| formula | symmetry | case | functional | surface energy σ [J/m²] |
|---|---|---|---|---|
| monoclinic SnGeO$_{3}$(0 0 1) surface | C2/c | - | ML-DFT-r2SCAN | 0.45 |
| cubic Zn$_{3}$NiF$_{8}$(2 2 1) surface | Pm-3m | - | ML-DFT-r2SCAN | 0.64 |
| cubic ZrTeWO$_{8}$(1 1 0) surface | P2$_{1}$3 | - | ML-DFT-r2SCAN | 0.85 |
| tetragonal SrCdBe$_{2}$F$_{8}$(1 0 5) surface | I-4 | - | ML-DFT-r2SCAN | 0.58 |
| MgSnSb | P4/nmm | (111) surface | ML-r²SCAN+rVV10 | 0.49 |
| hexagonal Nb$_{3}$Cr$_{2}$In(0001) surface | P6$_{3}$/mmc | - | ML-DFT-r2SCAN | 1.94 |
| orthorhombic Cs$_{24}$PaBi$_{3}$O$_{24}$(0 1 3) surface | Pmm2 | - | ML-r²SCAN+rVV10 | 0.37 |
| hexagonal LaCd$_{2}$(10-11) surface | P6$_{3}$/mmc | - | ML-DFT-r2SCAN | 0.88 |
| monoclinic C$_{6}$O$_{2}$P$_{4}$Cl$_{6}$(1 0 0) surface | P2$_{1}$/c | - | ML-r²SCAN+rVV10 | 0.12 |
| Mg2Pt4Si3 | Cmce | (011) surface | ML-DFT-r2SCAN | 1.18 |
| monoclinic Ti$_{7}$Mo(0 1 0) surface | C2/m | - | ML-DFT-r2SCAN | 2.04 |
| orthorhombic Sn$_{2}$HfS$_{4}$(1 0 0) surface | Pbca | - | ML-r²SCAN+rVV10 | 0.24 |
| SrRh2Ga5 | Immm | (100) surface | ML-DFT-r2SCAN | 1.07 |
| tetragonal TlAgTe$_{2}$(1 1 3) surface | P4/nmm | - | ML-r²SCAN+rVV10 | 0.37 |
| orthorhombic Mg$_{5}$Sr$_{2}$O$_{7}$(1 0 0) surface | Cmc2$_{1}$ | - | ML-DFT-r2SCAN | 1.20 |
| NaMgSbO4 | Imma | (101) surface | ML-DFT-r2SCAN | 1.06 |